All results below come from a machine-learned surrogate that estimates what the named method would give; none is a calculation or measurement. Some random noise has been added.

Density functional theory with ML-estimated HSE06 puts the pair binding energy for a single O interstitial and the Si-on-O substitution on neighbouring sites in cuprite Cu2O (remark: all defects neutral) at 1.4 eV.
When P on a host lattice site where amorphous Ti0.8Si0.2O2 meets SiGe(001) (remark: an idealized interface; a learned potential made the glass) is treated with ML-estimated r2SCAN, the bulk-to-interface transfer energy (dopant energy at the best interface site minus that in the semiconductor) is about -0.3 eV.
Property: interstitial-to-cluster binding energy; system: the defect in Ge made by adding an interstitial Mo atom to a vacancy decorated with two P on adjacent substitutional sites (remark: all defects neutral); ML-estimated HSE06 value: 3.6 eV.
For the relaxed separation work (lower of the values for leaving the impurity on the film or on the substrate) for the Sn(100)/spinel-type ZnAl2O4(001) stack with 13.8 atoms of C per square nanometre between the layers (remark: this method failed a lab check: a work of adhesion's change between two substrates), the ML-estimated r2SCAN+rVV10 value is about 0.84 J/m2.
Checked the ML-estimated HSE06 binding energy (drop in energy from two distant neutral defects to one neutral pair) for a defect pair in SiGe (F-43m) with Ni on the Si sublattice next to H occupying one Si site and got about 0.79 eV.
In this work, the neutral-pair binding energy (positive when the pair is more stable than its separate neutral parts) for Sb occupying one Zn site and substitutional Re on the Zn site in adjacent positions in the ZnO lattice at the ML-estimated HSE06 level is 1.5 eV.
Turning to NiAl(110) on molybdenum disilicide-type WSi2(001) with Al at 8.5 atoms per nm² where the two meet (remark: this method has passed no lab check, and failed one on pairs that react), the ML-estimated r2SCAN+rVV10 work of adhesion (energy per area to part the interface into relaxed surfaces, leaving the impurity where the energy is lower) amounts to about 3.3 J/m².
Estimated relaxed interfacial work of separation for the Y(0001)/polar orthorhombic hafnia-type HfO2(210) junction incorporating S at an areal density of 1.8 nm^-2 (remark: this method failed a lab check: a work of adhesion's change between two substrates) (ML-estimated r2SCAN+rVV10): 2.04 J/m².
The predicted interstitial trapping energy for germanium containing an interstitial Na atom attached to the vacancy-dopant cluster C3V (remark: all defects neutral), using ML-estimated HSE06, is about 3.82 eV.
Turning to Zn on the Si sublattice at an interface site in the Cu (fcc)/Si(110) stack (remark: an idealized interface), the ML-estimated r2SCAN bulk-to-interface segregation energy amounts to -1.5 eV.
